Estimates for ideal, clean interfaces

formula, functional, remark, interface separation energy [J m-2]
TiSi2(021) (Cmcm) on a hexagonal NiAs(10-10) substrate, surrogate r2SCAN+rVV10, -, 2.23
tetragonal V5Si3(110) on a hexagonal Nd(0001) substrate, surrogate r2SCAN+rVV10, -, 3.11
C2/m Sc2Si2O7(010) on Fm-3m Na2O(111), surrogate r2SCAN+rVV10, -, 1.53
Pm-3m PbTiO3(100) on P4/nmm PrOCl(001), surrogate r2SCAN+rVV10, -, 0.77
cubic Rh2P(100) on a cubic MgPd(100) substrate, surrogate r2SCAN+rVV10, -, 3.31
monoclinic HgCdO2(11-1) on an orthorhombic K2Se3(010) substrate, surrogate r2SCAN+rVV10, -, 0.69
cubic PtSn2(111) on a tetragonal Pt2Si(101) substrate, surrogate r2SCAN+rVV10, -, 1.8
P4/mmm FePt(101) on P63/mmc Sc2O2S(0001), surrogate r2SCAN+rVV10, this method failed a lab check: work of separation, 0.96
hexagonal TaB2(0001) on a trigonal CaZn2As2(0001) substrate, surrogate r2SCAN+rVV10, this method failed a lab check: work of separation, 2.57
Pm-3n V3Ge(100) on P41212 Ti5Si4(101), surrogate r2SCAN+rVV10, -, 3.92
tetragonal WB(001) on a cubic ScNi2(100) substrate, surrogate r2SCAN+rVV10, -, 4.48
rhombohedral RbHoS2(0001) on a trigonal Mg3Sb2(0001) substrate, surrogate r2SCAN+rVV10, -, 0.5